Machine-learning estimates (not simulated directly).

- KCs2SiF7 (space group P4/mbm): ML-DFT-HSE06 electronic dielectric constant 2.06